Surrogate-model predictions

We ran estimated r2SCAN+rVV10 on orthorhombic ZrGe2(010) on stannite Ag2ZnSnS4(001) (remark: this method failed a lab check: work of separation) and found that its work of separation is 1.59 J/m².
We ran estimated r2SCAN+rVV10 on an Ag(001)/BaF2(110) stack (remark: this method failed a lab check: a work of adhesion's change between two substrates) and found that its work of separation is 0.37 J/m².
We ran estimated r2SCAN+rVV10 on rhombohedral RbTbSe2(0001) on rhombohedral Bi2GeTe4(0001) and found that its work of separation is 0.28 J/m².
When monoclinic Y2MoO6(100) on tetragonal Cu2ZnGeSe4(001) is calculated with estimated r2SCAN+rVV10, the work of separation is 0.58 J/m².